Surrogate-model predictions

1. hexagonal TaB2(10-11)/hexagonal Os(10-10): ML-estimated r²SCAN+rVV10 work of interfacial separation 4.92 J m-2
2. hexagonal Hf(10-11)/hexagonal NbB2(10-11): ML-estimated r²SCAN+rVV10 work of interfacial separation 4.26 J m-2
3. cubic Pb(100)/tetragonal BaMoO4(001): ML-estimated r²SCAN+rVV10 (remark: this method failed a lab check: work of separation) work of interfacial separation 0.33 J m-2
4. TiN(001) deposited on Sc2Si2O7(110): ML-estimated r²SCAN+rVV10 (remark: this method failed a lab check: a work of adhesion's change between two substrates) work of separation (WoS) 0.94 J m-2
5. Pnma HfSi(110) on Pm-3m K3OI(110): ML-estimated r²SCAN+rVV10 (remark: this method failed a lab check: work of separation) work of interfacial separation 1.65 J m-2
6. Fm-3m Ca(110) on Pm-3m LaMg(100): ML-estimated r²SCAN+rVV10 work of interfacial separation 1.12 J m-2
7. tetragonal NbAs(001)/hexagonal YB2(11-20): ML-estimated r²SCAN+rVV10 work of interfacial separation 3.37 J m-2
8. cubic TmAu(100)/tetragonal Sn(100): ML-estimated r²SCAN+rVV10 work of interfacial separation 2.34 J m-2
9. hexagonal Hf5Si3(10-10)/cubic BeS(110): ML-estimated r²SCAN+rVV10 (remark: this method failed a lab check: work of separation) work of interfacial separation 1.6 J m-2
10. cubic HfB12(100)/orthorhombic Cd2GeAs4(001): ML-estimated r²SCAN+rVV10 (remark: this method failed a lab check: work of separation) work of interfacial separation 1.81 J m-2
11. cubic Pt(100)/orthorhombic GeAsSe(001): ML-estimated r²SCAN+rVV10 (remark: this method failed a lab check: work of separation) work of interfacial separation 1.85 J m-2
12. orthorhombic YAlO3(110)/rhombohedral NiTiO3(0001): ML-estimated r²SCAN+rVV10 work of interfacial separation 2.23 J m-2
13. cubic V3Sn(100)/hexagonal LiNbO2(0001): ML-estimated r²SCAN+rVV10 (remark: this method failed a lab check: work of separation) work of interfacial separation 1.15 J m-2
14. R32 Ni3Se2(10-11) on P6/mmm ZrB2(11-20): ML-estimated r²SCAN+rVV10 work of interfacial separation 2.46 J m-2
15. cubic Pt(100)/rhombohedral Ba3V2O8(01-12): ML-estimated r²SCAN+rVV10 (remark: this method failed a lab check: work of separation) work of interfacial separation 0.81 J m-2
16. cubic Co2FeAl(100)/monoclinic Sb2AsS2(20-1): ML-estimated r²SCAN+rVV10 (remark: this method failed a lab check: work of separation) work of interfacial separation 2.26 J m-2
17. orthorhombic ZrSi2(001)/orthorhombic Ag2BaSnSe4(001): ML-estimated r²SCAN+rVV10 (remark: this method failed a lab check: work of separation) work of interfacial separation 1.11 J m-2
18. cubic NaBr(100)/tetragonal Cu2HgSiTe4(001): ML-estimated r²SCAN+rVV10 work of interfacial separation 0.31 J m-2
19. orthorhombic Ta5B6(010)/tetragonal Mo2B(101): ML-estimated r²SCAN+rVV10 work of interfacial separation 5.76 J m-2
20. Sr(001) on Sc-ended ScB2(0001) (aluminium diboride structure): ML-estimated r²SCAN+rVV10 (remark: this method has passed no lab check, and failed one on pairs that react) work of separation (WoS) 1.28 J m-2
21. P63/mmc Ti3AlC2(0001) on Cmcm ZrSi(111): ML-estimated r²SCAN+rVV10 work of interfacial separation 3.66 J m-2
22. orthorhombic ScAlO3(001)/cubic InP(110): ML-estimated r²SCAN+rVV10 work of interfacial separation 0.71 J m-2
23. orthorhombic MgB4(001)/tetragonal Bi2O2Se(112): ML-estimated r²SCAN+rVV10 work of interfacial separation 1.75 J m-2
24. Pm-3m BaZrO3(110) on I-42d AgInS2(101): ML-estimated r²SCAN+rVV10 work of interfacial separation 0.98 J m-2
25. R-3c Ni3C(10-14) on Fm-3m TbTe(100): ML-estimated r²SCAN+rVV10 work of interfacial separation 2.44 J m-2
26. rhombohedral Bi(0001)/hexagonal BeO(10-10): ML-estimated r²SCAN+rVV10 (remark: this method failed a lab check: work of separation) work of interfacial separation 0.36 J m-2
27. cubic TaN(100)/monoclinic Pt3Si(10-1): ML-estimated r²SCAN+rVV10 work of interfacial separation 2.83 J m-2
28. tetragonal MoB(001)/cubic Pt(110): ML-estimated r²SCAN+rVV10 work of interfacial separation 4.72 J m-2
29. tetragonal FePt(001)/cubic RuGe(110): ML-estimated r²SCAN+rVV10 (remark: this method failed a lab check: work of separation) work of interfacial separation 3.86 J m-2
30. Pm-3n Mo3Si(100) on Pca21 ZrO2(110): ML-estimated r²SCAN+rVV10 (remark: this method failed a lab check: work of separation) work of interfacial separation 2.39 J m-2
31. hexagonal Ti2AlC(0001)/hexagonal Co(10-10): ML-estimated r²SCAN+rVV10 work of interfacial separation 4.73 J m-2
32. monoclinic Cu6Sn5(100)/cubic RuAl(110): ML-estimated r²SCAN+rVV10 work of interfacial separation 2.93 J m-2